Machine-learning estimates, not calculations

Pd(001) on TaN-ended Ta2N(11−21) (ε-Fe2N structure)
functional: surrogate r²SCAN+rVV10
remark: this method has passed no lab check, and failed one on pairs that react
work of separation: 4.65 J/m²

trigonal CaMg2As2(0001)/tetragonal BaSe3(100)
functional: surrogate r²SCAN+rVV10
work of separation: 1.07 J/m²

orthorhombic Nb2C(100)/orthorhombic CuTe(001)
functional: surrogate r²SCAN+rVV10
work of separation: 1.9 J/m²

tetragonal FePt(100)/cubic LaRh2(111)
functional: surrogate r²SCAN+rVV10
work of separation: 3.08 J/m²

tetragonal Sr2Nb5O9(001)/orthorhombic SiSe2(110)
functional: surrogate r²SCAN+rVV10
remark: this method failed a lab check: work of separation
work of separation: 0.75 J/m²

P63/mmc V2GaC(10-10) on Pm-3m YPt3(110)
functional: surrogate r²SCAN+rVV10
work of separation: 3.15 J/m²

cubic Ir(110)/hexagonal TaB2(10-11)
functional: surrogate r²SCAN+rVV10
work of separation: 4.55 J/m²

trigonal BaMg2As2(0001)/cubic AlAs(111)B
functional: surrogate r²SCAN+rVV10
work of separation: 1.29 J/m²

trigonal MgBr2(0001)/cubic CeO2(111)
functional: surrogate r²SCAN+rVV10
work of separation: 0.34 J/m²

cubic PtAl(111)/tetragonal ScVO4(100)
functional: surrogate r²SCAN+rVV10
remark: this method failed a lab check: work of separation
work of separation: 1.15 J/m²

Ba(110)/Ta-ended Ta2N(0001)
functional: surrogate r²SCAN+rVV10
remark: this method has passed no lab check, and failed one on pairs that react
work of separation: 2.08 J/m²

tetragonal CuInSe2(110)/cubic Mg2Sn(110)
functional: surrogate r²SCAN+rVV10
work of separation: 0.82 J/m²

F-43m BP(110) on I4/mmm Cs2HgO2(001)
functional: surrogate r²SCAN+rVV10
work of separation: 0.4 J/m²

cubic Fe(110)/hexagonal LaSeF(10-10)
functional: surrogate r²SCAN+rVV10
remark: this method failed a lab check: work of separation
work of separation: 0.62 J/m²

orthorhombic SrHfO3(010)/cubic TlBr(110)
functional: surrogate r²SCAN+rVV10
work of separation: 0.76 J/m²

hexagonal Be(10-11)/tetragonal CuAlSe2(103)
functional: surrogate r²SCAN+rVV10
remark: this method failed a lab check: work of separation
work of separation: 1.31 J/m²

La(111)/anatase-type TiO2(101)
functional: surrogate r²SCAN+rVV10
remark: this method failed a lab check: a work of adhesion's change between two substrates
work of separation: 2 J/m²

cubic MgS(100)/orthorhombic LiC(011)
functional: surrogate r²SCAN+rVV10
work of separation: 0.72 J/m²

rock-salt NiO(100)/chalcopyrite AgAlTe2(101)
functional: surrogate r²SCAN+rVV10
work of separation: 0.62 J/m²

hexagonal Hf5Al3N(0001)/orthorhombic ZrTe5(010)
functional: surrogate r²SCAN+rVV10
work of separation: 1.67 J/m²

tetragonal Ir3Si(110)/WC-type ZrTe(10-11)
functional: surrogate r²SCAN+rVV10
work of separation: 4.15 J/m²

orthorhombic InS(010)/tetragonal AlInAs2(100) [zincblende (110)]
functional: surrogate r²SCAN+rVV10
work of separation: 1.32 J/m²

P63/mmc AlTi4N3(0001) on Fm-3m CoSi2(110)
functional: surrogate r²SCAN+rVV10
work of separation: 4.94 J/m²

Pbam Ru5Si3(100) on P4/mmm MnPt(110)
functional: surrogate r²SCAN+rVV10
work of separation: 3.93 J/m²

α-SeO2(100)/rhombohedral Fe2O3(0001)
functional: surrogate r²SCAN+rVV10
work of separation: 0.57 J/m²

antifluorite Na2O(110)/orthorhombic Ca3SiO(100)
functional: surrogate r²SCAN+rVV10
work of separation: 1.31 J/m²

cubic RuAl(100)/bct In(110)
functional: surrogate r²SCAN+rVV10
work of separation: 4.19 J/m²

tetragonal MnIr(110)/monoclinic SrNb2O6(010)
functional: surrogate r²SCAN+rVV10
remark: this method failed a lab check: work of separation
work of separation: 1.48 J/m²

hexagonal PbI2(0001) [4H polytype]/hexagonal Si3N4(0001)
functional: surrogate r²SCAN+rVV10
work of separation: 0.5 J/m²

hexagonal Tc(10-10)/tetragonal Th2N2Te(101)
functional: surrogate r²SCAN+rVV10
remark: this method failed a lab check: work of separation
work of separation: 1.66 J/m²

cubic Ir(110)/face-centered cubic Pt(100)
functional: surrogate r²SCAN+rVV10
work of separation: 4.73 J/m²

Cu3Au(111)/NbN(001)
functional: surrogate r²SCAN+rVV10
remark: this method has passed no lab check, and failed one on pairs that react
work of separation: 1.9 J/m²